ML estimates for possibly hypothetical materials (not first-principles results).

When ScBr3 (P-31m) is calculated with ML-r²SCAN, the estimated E_gap is 3.08 eV.